crystal  space group  method  shear modulus [GPa]
Hf12Sc4Si8Ge3N4  No. 62  ML-r2SCAN  101
Li9Os3Ti4O20F2  P2/m  ML-r2SCAN+U  70
K2CuGaSn4  Cc  ML-r2SCAN+rVV10  24.3
Sr6HfTe3N2  No. 139  ML-r2SCAN+rVV10  29.5